Machine-learning estimates, not calculations

[estimated r2SCAN+rVV10] palladium diarsenide (111) (Pa3̄)/ferric oxide (0001) (R3̄c) interface (remark: this method failed a lab check: work of separation): ideal work of separation = 1.5 J/m^2
[estimated r2SCAN+rVV10] Zr₃O (0001) (R3̄c)/sodium (100) (Im3̄m) interface: ideal work of separation = 1.2 J/m^2
[estimated r2SCAN+rVV10] Pmmn CuTe(001) on F-43m ZnTe(110) (remark: this method failed a lab check: work of separation): ideal work of separation = 0.2 J/m^2
[estimated r2SCAN+rVV10] titanium digermanide (010) (Fddd)/thorium mononitride (111) (Fm3̄m) interface: ideal work of separation = 2.7 J/m^2
[estimated r2SCAN+rVV10] CaTi₂O₄ (001) (Cmcm)/gadolinium aluminate (001) (Pnma) interface (remark: this method failed a lab check: work of separation): ideal work of separation = 1.9 J/m^2
[estimated r2SCAN+rVV10] La₂BiO₂ (101) (I4/mmm)/Sr₂SnS₄ (100) (Ama2) interface (remark: this method failed a lab check: work of separation): ideal work of separation = 0.9 J/m^2
[estimated r2SCAN+rVV10] hafnium nitride (100) (Fm3̄m)/tantalum diboride (101̄1) (P6/mmm) interface: ideal work of separation = 2.3 J/m^2
[estimated r2SCAN+rVV10] LaZn (110) (Pm3̄m)/strontium tungstate (001) (I4₁/a) interface (remark: this method failed a lab check: work of separation): ideal work of separation = 1 J/m^2
[estimated r2SCAN+rVV10] sodium (110) (Im3̄m)/MgRh₂O₄ (110) (Fd3̄m) interface (remark: this method failed a lab check: work of separation): ideal work of separation = 2.7 J/m^2
[estimated r2SCAN+rVV10] molybdenum diphosphide (010) (Cmc2₁)/beryllium silicon nitride (010) (Pna2₁) interface (remark: this method failed a lab check: work of separation): ideal work of separation = 1.6 J/m^2
[estimated r2SCAN+rVV10] dititanium nitride (110) (P4₂/mnm)/lanthanum monotelluride (100) (Fm3̄m) interface: ideal work of separation = 1.6 J/m^2
[estimated r2SCAN+rVV10] YbIn (110) (Pm3̄m)/gallium (001) (Cmce) interface: ideal work of separation = 1.8 J/m^2
[estimated r2SCAN+rVV10] Co₂FeAl (111) (Fm3̄m)/tellurium dioxide (110) (P4₁2₁2) interface (remark: this method failed a lab check: work of separation): ideal work of separation = 2.7 J/m^2
[estimated r2SCAN+rVV10] niobium carbide (100) (Fm3̄m)/cobalt monosilicide (100) (P2₁3) interface: ideal work of separation = 2.8 J/m^2
[estimated r2SCAN+rVV10] platinum (111)/bismuth oxide (010) (remark: this method failed a lab check: a work of adhesion's change between two substrates): ideal work of separation = 1 J/m^2
[estimated r2SCAN+rVV10] Cmcm ZrSi2(010) on Pnma PtGe(001): ideal work of separation = 2.9 J/m^2
[estimated r2SCAN+rVV10] F-43m CdTe(100) on Pnnm CaCl2(010): ideal work of separation = 0.2 J/m^2
[estimated r2SCAN+rVV10] hafnium digermanide (010) (Cmcm)/titanium monosilicide (001) (Pnma) interface: ideal work of separation = 2.8 J/m^2
[estimated r2SCAN+rVV10] Ta(110) on TiSi-ended Ti5Si3(10−11) (Mn5Si3 structure) (remark: this method has passed no lab check, and failed one on pairs that react): ideal work of separation = 4 J/m^2
[estimated r2SCAN+rVV10] AlGaN₂ (010) (Pmc2₁) [wurtzite (10-10)]/BaAu₂O₄ (100) (I4₁/a) interface: ideal work of separation = 2.1 J/m^2
[estimated r2SCAN+rVV10] R-3m Pt2Te3(0001) on P-3m1 Pd3P2S8(0001) (remark: this method failed a lab check: work of separation): ideal work of separation = 0.2 J/m^2
[estimated r2SCAN+rVV10] TbHg (110) (Pm3̄m)/Na₂PtO₂ (001) (Immm) interface (remark: this method failed a lab check: work of separation): ideal work of separation = 1.3 J/m^2
[estimated r2SCAN+rVV10] Rb₂PtS₂ (001) (Immm)/GST (0001) (P3̄m1) interface: ideal work of separation = 0.3 J/m^2
[estimated r2SCAN+rVV10] sodium (110)/calcium molybdate (112) (remark: this method failed a lab check: a work of adhesion's change between two substrates): ideal work of separation = 0.7 J/m^2
[estimated r2SCAN+rVV10] titanium digermanide (111) (Fddd)/hafnium disulfide (0001) (P3̄m1) interface (remark: this method failed a lab check: work of separation): ideal work of separation = 0.4 J/m^2
[estimated r2SCAN+rVV10] P6/mmm LaZn5(10-10) on R-3c Zr3O(10-11): ideal work of separation = 2.8 J/m^2
[estimated r2SCAN+rVV10] VIr₃ (100) (Pm3̄m)/AgScSe₂ (101̄4) (P3̄m1) interface (remark: this method failed a lab check: work of separation): ideal work of separation = 2.7 J/m^2
[estimated r2SCAN+rVV10] Nb₃Au (111) (Pm3̄n)/SrMg₂Bi₂ (0001) (P3̄m1) interface (remark: this method failed a lab check: work of separation): ideal work of separation = 1.9 J/m^2
[estimated r2SCAN+rVV10] BaAgSb (0001) (P6₃/mmc)/alumina (0001) (R3̄c) interface: ideal work of separation = 1.3 J/m^2
[estimated r2SCAN+rVV10] SrZrN₂ (101̄4) (R3̄m)/Ba₂ZrS₄ (001) (I4/mmm) interface: ideal work of separation = 0.6 J/m^2
[estimated r2SCAN+rVV10] zirconium disilicide (001) (Cmcm)/zirconium dodecaboride (100) (Fm3̄m) interface: ideal work of separation = 2.6 J/m^2
[estimated r2SCAN+rVV10] Al₅C₃N (0001) (P6₃/mmc)/rubidium fluoride (100) (Fm3̄m) interface: ideal work of separation = 0.6 J/m^2